Estimates for ideal, clean interfaces

Task: estimate the ML-r2SCAN+rVV10 result for a film of HoHg(110) on Er(0001).
Answer: interfacial work of separation 2.36 J m-2

Task: estimate the ML-r2SCAN+rVV10 result for a film of Ta5N6(0001) on SrO(100) (remark: this method failed a lab check: work of separation).
Answer: interfacial work of separation 1.65 J m-2

Q: What does ML-r2SCAN+rVV10 give for a film of BaBiO3(111) on cubic C(110)?
A: The interfacial work of separation is 2.39 J m-2.

Task: estimate the ML-r2SCAN+rVV10 result for a film of V3B2(201) on Ge(100) (remark: this method failed a lab check: work of separation).
Answer: interfacial work of separation 2.89 J m-2

Q: What does ML-r2SCAN+rVV10 give for Fm-3m PtIn2(111) on Pm-3m YMg(100)?
A: The interfacial work of separation is 2.45 J m-2.

Task: estimate the ML-r2SCAN+rVV10 result for I-42d CuAlTe2(110) on Pm-3m BaSnO3(100).
Answer: interfacial work of separation 1.43 J m-2

Task: estimate the ML-r2SCAN+rVV10 result for a film of GeF2(101) on BeSiN2(010).
Answer: interfacial work of separation 1.35 J m-2

Task: estimate the ML-r2SCAN+rVV10 result for a film of Al(111) on TbMg(111).
Answer: interfacial work of separation 2.26 J m-2

Task: estimate the ML-r2SCAN+rVV10 result for a film of B2O3(01-11) on CsAu(110).
Answer: interfacial work of separation 0.42 J m-2

Task: estimate the ML-r2SCAN+rVV10 result for a film of Ti2O(01-11) on Cu(111).
Answer: interfacial work of separation 3.14 J m-2

Q: What does ML-r2SCAN+rVV10 give for Pm-3m ZrRu(100) on Im-3m Cr(110)?
A: The interfacial work of separation is 4.79 J m-2.

Q: What does ML-r2SCAN+rVV10 give for I41/amd YSi2(001) on Fd-3m CoAl2O4(100) (remark: this method failed a lab check: work of separation)?
A: The interfacial work of separation is 1.96 J m-2.